Learned estimates of DFT results for possibly hypothetical materials.

| Formula | Space group | Theory | Bulk modulus B0 [GPa] |
|---|---|---|---|
| monoclinic Ba6 O10 Pd1 | No. 8 | ML-r2SCAN | 75 |
| CuPdZn | P-62m | ML-r²SCAN+rVV10 | 161 |
| Ho2V2O7 | Fd-3m | ML-r2SCAN | 217 |
| monoclinic Ca1 Hf2 N3 | No. 12 | ML-r2SCAN | 217 |
| cubic K2 O6 Pa1 Sm1 | No. 225 | ML-PBEsol | 113 |
| orthorhombic Al1 Ca1 Mg6 | No. 38 | ML-r2SCAN | 37.4 |
| orthorhombic Ag1 Na1 O4 W1 | No. 19 | ML-r2SCAN | 45.9 |
| orthorhombic La3 Si8 Sr3 | No. 51 | ML-r2SCAN | 62 |
| trigonal Mo4 O24 S1 Se3 | No. 157 | ML-r2SCAN | 31.8 |
| orthorhombic Ga1 O6 Sc2 V1 | No. 73 | ML-r²SCAN+U | 194 |
| monoclinic Ca6 Sr1 Zn1 | No. 15 | ML-r2SCAN | 17.0 |
| NiGeO3 | Cc | ML-r²SCAN+U | 109 |
| monoclinic K4 O6 | No. 9 | ML-r2SCAN | 23.9 |
| orthorhombic Al3 Na1 | No. 63 | ML-r2SCAN | 46.3 |
| V12Sn5Mo5Ir2 | P-3m1 | ML-r2SCAN | 190 |
| orthorhombic Pd3 Rh3 V2 | No. 47 | ML-r2SCAN | 227 |
| monoclinic Ga3 N2 O50 Ti14 V5 | No. 11 | ML-r²SCAN+rVV10 | 109 |
| triclinic B2 C6 Mg2 Sc15 | No. 1 | ML-r2SCAN | 82 |
| tetragonal Tl1 V1 Zn2 | No. 123 | ML-r2SCAN | 86 |
| triclinic Ir6 Mg1 Ni2 O16 Rb2 | No. 2 | ML-r2SCAN | 74 |
| monoclinic Al1 Nb4 O18 V3 | No. 9 | ML-r2SCAN | 161 |
| monoclinic Bi1 I4 Li1 | No. 10 | ML-r²SCAN+rVV10 | 15.0 |
| hexagonal Fe3 Pd1 Ru2 Sn3 | No. 189 | ML-r2SCAN | 149 |
| orthorhombic Mg1 Rb2 Se1 | No. 58 | ML-r2SCAN | 10.8 |